Every entry in this file is a machine-learned estimate of what the listed functional would return, not a calculated or measured result. Some random noise has been added.

Within surrogate HSE06, the pair binding energy for neutral defects (positive means attraction) for a vacancy of Se next to Sb on W's site in 2H-WSe2 (P63/mmc) comes to 2.05 eV.
With the surrogate HSE06 functional, the E$_{b}$ (isolated defects minus complex) for neutral defects for the Cr interstitial complexed with Hf-site Al ($\mathrm{Cr_{i}}$–$\mathrm{Al_{Hf}}$) in HZO (Pc, ordered alloy) works out to 5.7 eV.
The surrogate HSE06 number for the binding energy (positive if they attract) (between neutral defects) of a defect pair of boron at the indium position and aluminum at the gallium position in CuAu-I ordered InGaAs2 (P-4m2, no. 115, chemically ordered alloy) is -0.26 eV.
[surrogate HSE06] The binding energy (positive if they attract) (between neutral defects) for the arsenic-sodium pair (AsO–NaSn) in rutile tin dioxide (P42/mnm) is 5.9 eV.
Using surrogate HSE06, we find that the complex binding energy (neutral defects, positive if bound) for a Na–H defect pair (Na<sub>Ge</sub>–H<sub>O</sub>) in rutile germanium oxide (P4<sub>2</sub>/mnm, no. 136) is about 2.61 eV.
The surrogate HSE06 prediction for the E_bind (positive means attraction) for neutral defects of Cl on O's site next to interstitial Pt in α-Al2O3 (R-3c) is 1.0 eV.
